Estimated by a model fitted to DFT

surrogate r2SCAN+rVV10 run on ZrPtGe (001) deposited on thorium monophosphide (100) finished: work of separation = 2.39 J/m²
surrogate r2SCAN+rVV10 run on Im-3m Ta(111) on Fm-3m PtIn2(111) finished: work of separation = 3.96 J/m²
surrogate r2SCAN+rVV10 run on P-3m1 HfS2(0001) on Fm-3m Li2S(111) finished: work of separation = 0.38 J/m²
surrogate r2SCAN+rVV10 run on niobium carbide (100) deposited on copper indium oxide (01-12) (remark: this method failed a lab check: work of separation) finished: work of separation = 1.84 J/m²
surrogate r2SCAN+rVV10 run on I4/mmm Pt2Si(101) on P63/mcm Hf5Si3(0001) finished: work of separation = 3.91 J/m²
surrogate r2SCAN+rVV10 run on monoclinic alumina (100) deposited on K2MgH4 (001) finished: work of separation = 0.38 J/m²
surrogate r2SCAN+rVV10 run on barium tritelluride (100) deposited on trigonal lanthanum oxide (0001) finished: work of separation = 0.4 J/m²
surrogate r2SCAN+rVV10 run on P6/mmm ThIr5(10-10) on I4/m Nb4N5(100) finished: work of separation = 2.9 J/m²
surrogate r2SCAN+rVV10 run on P6422 TaSi2(10-11) on P63/mmc Zr2InN(10-10) finished: work of separation = 1.87 J/m²
surrogate r2SCAN+rVV10 run on Fd-3m ScNi2(111) on R-3m Ti5Al2C3(0001) finished: work of separation = 4.76 J/m²
surrogate r2SCAN+rVV10 run on TiIr3 (111) deposited on indium monoselenide (0001) [P-6m2] (remark: this method failed a lab check: work of separation) finished: work of separation = 1.24 J/m²
surrogate r2SCAN+rVV10 run on zinc (0001)–zirconia (001) (tetragonal zirconia type) interface (remark: this method failed a lab check: a work of adhesion's change between two substrates) finished: work of separation = 0.48 J/m²
surrogate r2SCAN+rVV10 run on tantalum hemicarbide (01-11) deposited on copper zinc silicon sulfide (010) (remark: this method failed a lab check: work of separation) finished: work of separation = 1.57 J/m²
surrogate r2SCAN+rVV10 run on Cmcm ZrSi2(010) on P-3m1 CaMg2As2(0001) (remark: this method failed a lab check: work of separation) finished: work of separation = 1.71 J/m²
surrogate r2SCAN+rVV10 run on Pm-3n Nb3Sn(100) on P-4m2 AlGaAs2(100) [zincblende (110)] (remark: this method failed a lab check: work of separation) finished: work of separation = 2.23 J/m²
surrogate r2SCAN+rVV10 run on molybdenum monocarbide (11-20) deposited on trigonal germanium dioxide (10-11) (remark: this method failed a lab check: work of separation) finished: work of separation = 2.31 J/m²
surrogate r2SCAN+rVV10 run on PdGa (111) deposited on tetragonal hafnium oxide (101) (remark: this method failed a lab check: work of separation) finished: work of separation = 1.13 J/m²
surrogate r2SCAN+rVV10 run on Cmcm YGe3(010) on I4/m Zr5Te4(100) finished: work of separation = 0.94 J/m²
surrogate r2SCAN+rVV10 run on cubic lanthanum (100) deposited on indium (001) finished: work of separation = 1.99 J/m²
surrogate r2SCAN+rVV10 run on lithium bromide (110) deposited on indium antimonide (100) finished: work of separation = 0.26 J/m²
surrogate r2SCAN+rVV10 run on beryllium selenide (110) deposited on Sr3GeO (100) finished: work of separation = 0.81 J/m²
surrogate r2SCAN+rVV10 run on Fm-3m Li3Sb(100) on Fm-3m MgS(100) finished: work of separation = 0.59 J/m²
surrogate r2SCAN+rVV10 run on Ti2GaC (0001) deposited on strontium zinc oxide (100) (remark: this method failed a lab check: work of separation) finished: work of separation = 2.56 J/m²
surrogate r2SCAN+rVV10 run on lanthanum monosulfide (100) deposited on YPd3 (100) finished: work of separation = 2.59 J/m²